Estimates, from a fitted model

Columns: ML-estimated band gap [eV]; ML-estimated bulk modulus B [GPa]; ML-estimated thermal conductivity κ [W/(m K)]; ML-estimated fusion temperature [K]
Cs2NaVBr6, 2.2 16.3 0.61 858
Cd3Bi(PO4)3, 3.9 91 1.5 1321
Tl2HoBrO4, 2.3 68 1.5 1329
I4/mmm BaAsO2Br, 3.9 37.3 1.3 1108
Na2Ce2Ti3O10, 2.5 131 2.0 1920
AlSnBiO4, 2.6 84 2.4 1441
Sr3Ge(BiSe4)2, 0.9 39.3 0.44 1219
LuMoO3.99S0.01, 1.4 165 3.9 1896
MnCd(GeN2)2, 2.2 161 12 1537
BaAgAlS3, 3.1 46.7 0.72 1336
Y4Te5.25Ag2S1.75, 1.2 47.9 0.9 1520
Cs2AgBi0.6Sb0.4Cl6, 2.7 26.6 0.38 786
Li5As(S2Cl)2, 3.0 26.2 1.5 823
Fe0.5Mn0.5Te6O13, 2.6 49.8 1.7 994
Mn3Tl2Se4, 1.5 33.5 1.0 1228
Li4ZnIn6Si2S16, 3.3 38.3 1.8 1198
Ce0.9Sm0.1O1.9, 3.2 195 7.8 2691
Ce2MgCuO6, 2.0 147 3.3 1839
Ta12PO20, 0.46 205 3.3 2176
PrH3, 2.2 75 4.6 1357
Ba0.1CdEu0.9GeSe4, 2.2 37.1 0.9 1166
R-3m NaPrSe2, 2.8 37.9 2.3 1626
P2Pt3S8, 2.1 19.3 4.0 920
Rh2SO6, 2.2 119 7.8 1214